CdAlSbS (R3m), Sb on S's site by ML-r2SCAN+rVV10 with HSE06 band edges (remark: further charges may be stable) → (0/-) level relative to the valence band maximum 0.10 eV
Mg5ZnO6 (C2/m), Li on Zn's site by ML-DD-RSH-CAM (remark: further charges may be stable) → (0/-) level relative to the valence band maximum 1.50 eV
BaSe (Fm-3m, cubic), nitrogen atom occupying a selenium lattice site (NSe) by ML-HSE06 hybrid DFT (remark: further charges may be stable) → (0/-) level relative to the valence band maximum 1.81 eV
La2O2(SO4) (C2/c, monoclinic), nitrogen atom occupying an oxygen lattice site (NO) by ML-DD-RSH-CAM (remark: further charges may be stable) → (0/-) level relative to the valence band maximum 3.18 eV
BeSiN2 (Pna21, orthorhombic), interstitial silicon (Si_i) by ML-r2SCAN with HSE06 band edges (remark: further charges may be stable) → (0/-) level relative to the valence band maximum 4.78 eV
BaSr2MgSi2O8 (P-3m1, trigonal), lithium atom occupying a strontium lattice site (LiSr) by ML-r2SCAN with HSE06 band edges (remark: further charges may be stable) → (0/-) level relative to the valence band maximum 1.32 eV
SiB3 (Imma), Al on Si's site by ML-r2SCAN with HSE06 band edges (remark: further charges may be stable) → (0/-) level relative to the valence band maximum 1.13 eV
KCrZrS4 (P2/m), Sb on S's site by ML-r2SCAN with HSE06 band edges (remark: further charges may be stable) → (0/-) level relative to the valence band maximum 1.09 eV
Ba2Be2HfO6 (C2/m, monoclinic), vacant oxygen site (VO) by ML-r2SCAN with HSE06 band edges (remark: further charges may be stable) → (0/-) level relative to the valence band maximum 5.25 eV
YCuSe2 (C2/m), N on Se's site by ML-HSE06 hybrid DFT (remark: further charges may be stable) → (0/-) level relative to the valence band maximum 0.01 eV
CaGeTe2 (R-3m, rhombohedral), lithium atom occupying a calcium lattice site (LiCa) by ML-r2SCAN+rVV10 with HSE06 band edges (remark: further charges may be stable) → (0/-) level relative to the valence band maximum 0.00 eV
Li2GaBiSe4 (I-4), Li vacancy by ML-r2SCAN+rVV10 with HSE06 band edges (remark: further charges may be stable) → (0/-) level relative to the valence band maximum 0.34 eV